Machine-learning estimates (not simulated directly):

ML-r2SCAN+rVV10 with HSE06 band edges predicts that a Ni3Se2(10-11) contact to SrSi6N8(010) (remark: this method failed a lab check) has an n-type Schottky barrier of 2.7 eV. ML-r²SCAN predicts that Y2Si4CN6 (P2_1/c) has an effective mass of electrons of 1.9 m0. ML-r2SCAN+rVV10, quasi-harmonic to first order gives Ti3AlBN3 (Pmn2_1) an average linear CTE at 300 K (r2SCAN) of 7 ppm/K. ML-r²SCAN predicts that ZnGeSb2 (I-42d) has an isotope-pure κph at T = 300 K, averaged over directions (BTE, r2SCAN) of 17 W/(m K).